ML-r²SCAN gives YMoSbO6 [P42nm] a single-crystal elastic constant C11 of 243 GPa.